Machine-learning estimates, not calculations

With estimated r2SCAN, we obtain for mobile interstitial F, q = +1 in SiC [F-43m] (3C) a migration energy of 2.37 eV.